Mg4 N2 O1 P1 [P6̄m2] / ML-r2SCAN / plasma frequency: 3.16 eV
Li1 S7 Si1 Y3 [P1̄] / ML-r2SCAN+rVV10, without spin-orbit coupling, averaged at 300 K, over all directions / mean hole mass: 1.70 mₑ
Cl1 F2 H1 Sr1 [Fdd2] / ML-r2SCAN / estimated band gap: 6.35 eV
Au7 Rh1 [Fm3̄m] / ML-r2SCAN / shear modulus: 25.1 GPa
As1 In1 Se3 [C2/m], selenium on the arsenic site / ML-HSE06 (remark: further charges may be stable) / transition level above valence band (0/-1): 0.53 eV
Sc2CoBr9 [C2/m] / ML-r2SCAN and r2SCAN+rVV10 / electronic permittivity: 4.64
Be3 Mg1 S4 [R3m], magnesium on the beryllium site, at the chemical potential limit most favorable to the defect / ML-r2SCAN with HSE06 band edges (remark: further charges may be stable) / formation energy with Fermi level in mid gap: -0.06 eV
F6 Nb1 Rb2 [C2/m] / ML-PBEsol+U / electronic permittivity: 2.25